Predictions of a model fitted to DFT for possibly hypothetical materials (not simulated directly)

We ran ML-r²SCAN+rVV10 shifted to the HSE06 gap on Ge2TeN2 [Cc] and found that its direct optical absorption onset E_onset at 10 μm⁻¹ is 2.9 eV.
When Bi2InCrO6 [R3] is calculated with ML-r²SCAN+U shifted to the HSE06 gap, the direct optical absorption onset E_onset at 10 μm⁻¹ is 4.3 eV.
We ran ML-r²SCAN shifted to the HSE06 gap on AgBaF3 (silver barium fluoride) [Cmcm] and found that its direct optical absorption onset E_onset at 10 μm⁻¹ is 6.7 eV.
When calcium tellurate [I41/amd] is calculated with ML-r²SCAN shifted to the HSE06 gap, the direct optical absorption onset E_onset at 10 μm⁻¹ is 5.1 eV.
When Ca3Y4O9 (calcium yttrium oxide) [R3] is calculated with ML-r²SCAN shifted to the HSE06 gap, the direct optical absorption onset E_onset at 10 μm⁻¹ is 6.3 eV.
When intermetallic MgZrIrGa [F-43m] is calculated with ML-r²SCAN shifted to the HSE06 gap, the direct optical absorption onset E_onset at 10 μm⁻¹ is 2.0 eV.
When Rb4H2O [Pbam] is calculated with ML-r²SCAN shifted to the HSE06 gap, the direct optical absorption onset E_onset at 10 μm⁻¹ is 4.1 eV.
We ran ML-r²SCAN+rVV10 shifted to the HSE06 gap on C6H6Sc2O2 [P21/c] and found that its direct optical absorption onset E_onset at 10 μm⁻¹ is 4.1 eV.
We ran ML-r²SCAN+rVV10 shifted to the HSE06 gap on Be6BPO4N4 [P-42m] and found that its direct optical absorption onset E_onset at 10 μm⁻¹ is 7.6 eV.
We ran ML-r²SCAN+rVV10 shifted to the HSE06 gap on ordered Cs0.5Rb0.5CdP [P-3m1] and found that its direct optical absorption onset E_onset at 10 μm⁻¹ is 2.1 eV.
We ran ML-r²SCAN shifted to the HSE06 gap on Rb2CaThO4 (rubidium calcium thorium oxide) [P2/m] and found that its direct optical absorption onset E_onset at 10 μm⁻¹ is 5.8 eV.
When Ag7AsSe6 [P213] is calculated with ML-r²SCAN shifted to the HSE06 gap, the direct optical absorption onset E_onset at 10 μm⁻¹ is 2.0 eV.